compound  theory  remark  Young's modulus [GPa]
melt-quenched amorphous Hf0.52Sr0.3Sc0.18O1.61  ML-r2SCAN+rVV10  a learned potential made the glass  104
melt-quenched amorphous Ge11Sb12Te77  ML-r2SCAN+rVV10  a learned potential made the glass  20.3
a-B8Fe70Nb11Si11  ML-r2SCAN meta-GGA  a learned potential made the glass; the modulus is about 15% above a fully relaxed glass's  154
a-B9Co16Fe75  ML-r2SCAN meta-GGA  a learned potential made the glass; the modulus is about 15% above a fully relaxed glass's  156
melt-quenched amorphous Si0.56Ta0.44O2.22  ML-r2SCAN+rVV10  a learned potential made the glass  72
melt-quenched amorphous La0.67Zr0.23Ti0.1O1.665  ML-r2SCAN+rVV10  a learned potential made the glass  92
melt-quenched amorphous Zr0.73Sr0.27O1.73  ML-r2SCAN+rVV10  a learned potential made the glass  106
a-Fe19Ni61P20  ML-r2SCAN meta-GGA  a learned potential made the glass; the modulus is about 15% above a fully relaxed glass's  124
amorphous Sn86Co14 oxide  ML-r2SCAN+rVV10  a learned potential made the glass  126
a-Co22Fe68Ni10  ML-r2SCAN meta-GGA  a learned potential made the glass; the modulus is about 15% above a fully relaxed glass's  154
melt-quenched amorphous Al0.37Ti0.36La0.27O1.68  ML-r2SCAN+rVV10  a learned potential made the glass  108
melt-quenched amorphous Nb0.54Ga0.38Ca0.08OxNy (N/(N+O) = 0.93)  ML-r2SCAN+rVV10  a learned potential made the glass  128
a-P29W71  ML-r2SCAN meta-GGA  a learned potential made the glass; the modulus is about 15% above a fully relaxed glass's  222
amorphous Nb69Sc31 oxide  ML-r2SCAN+rVV10  a learned potential made the glass  87
melt-quenched amorphous Ge21S25Sb54  ML-r2SCAN+rVV10  a learned potential made the glass  33.6
melt-quenched amorphous Hf0.86Y0.14OxNy (N/(N+O) = 0.47)  ML-r2SCAN+rVV10  a learned potential made the glass  155